CaMoO4(112) (scheelite type) covered by Sb(0001)
functional: ML-r²SCAN+rVV10 with HSE06 band edges
electron barrier: 0.8 eV

Ru(0001) on ThO2(111) (fluorite structure)
functional: ML-r²SCAN+rVV10 with HSE06 band edges
electron barrier: 2.5 eV

Sc2O3(110) (bixbyite type) covered by Ce(111)
functional: ML-r²SCAN+rVV10 with HSE06 band edges
electron barrier: 1.2 eV

Pd(001) on ZrSiO4(101) (zircon structure)
functional: ML-r²SCAN+rVV10 with HSE06 band edges
electron barrier: 3.6 eV

SrO(001) (rock salt type) covered by CuAu(101)
functional: ML-r²SCAN+rVV10 with HSE06 band edges
electron barrier: 2.8 eV

Pb-terminated PbTiO3(100) (tetragonal perovskite type) covered by Pt3Sn(111)
functional: ML-r²SCAN+rVV10 with HSE06 band edges
electron barrier: 1.8 eV

Cr(110) on BaSO4(100) (baryte structure)
functional: ML-r²SCAN+rVV10 with HSE06 band edges
electron barrier: 2.9 eV

LiYF4(101) (scheelite type) covered by Re(0001)
functional: ML-r²SCAN+rVV10 with HSE06 band edges
electron barrier: 4.2 eV

Al(001) on Sc2Si2O7(111) (thortveitite structure)
functional: ML-r²SCAN+rVV10 with HSE06 band edges
electron barrier: 1.6 eV

SnO(001) (litharge type) covered by Co(0001)
functional: ML-r²SCAN+rVV10 with HSE06 band edges
electron barrier: -0.3 eV

La2SiO5(−101) (X1 oxyorthosilicate type) covered by Ir(001)
functional: ML-r²SCAN+rVV10 with HSE06 band edges
electron barrier: 3.4 eV

LaGaO3(010) (orthorhombic perovskite type) covered by Pd(111)
functional: ML-r²SCAN+rVV10 with HSE06 band edges
electron barrier: 3.4 eV

Cd(0001) on LaGaO3(120) (orthorhombic perovskite structure)
functional: ML-r²SCAN+rVV10 with HSE06 band edges
electron barrier: 2.0 eV

NaF(001) (rock salt type) covered by Zn(0001)
functional: ML-r²SCAN+rVV10 with HSE06 band edges
electron barrier: 3.7 eV

YAlO3(100) (orthorhombic perovskite type) covered by Y(0001)
functional: ML-r²SCAN+rVV10 with HSE06 band edges
electron barrier: 2.3 eV

Tl(0001) on Li2O(110) (antifluorite structure)
functional: ML-r²SCAN+rVV10 with HSE06 band edges
electron barrier: 3.5 eV

Cu3Au(111) on HfO2(111) (baddeleyite structure)
functional: ML-r²SCAN+rVV10 with HSE06 band edges
electron barrier: 1.9 eV

CaO(001) (rock salt type) covered by Cu(001)
functional: ML-r²SCAN+rVV10 with HSE06 band edges
electron barrier: 2.6 eV

ScPO4(100) (zircon type) covered by Cu(001)
functional: ML-r²SCAN+rVV10 with HSE06 band edges
electron barrier: 2.0 eV

SrMoO4(001) (scheelite type) covered by Au(111)
functional: ML-r²SCAN+rVV10 with HSE06 band edges
electron barrier: 1.7 eV

Pt(111) on YF3(010) (β-YF3 structure)
functional: ML-r²SCAN+rVV10 with HSE06 band edges
electron barrier: 4.9 eV

Al2SiO5(001) (andalusite type) covered by Cu(111)
functional: ML-r²SCAN+rVV10 with HSE06 band edges
electron barrier: 3.7 eV

SiC(110) (zinc blende structure) covered by Ir(111)
functional: ML-r²SCAN+rVV10 with HSE06 band edges
electron barrier: 0.9 eV

CdF2(110) (fluorite type) covered by Ti(0001)
functional: ML-r²SCAN+rVV10 with HSE06 band edges
electron barrier: 0.1 eV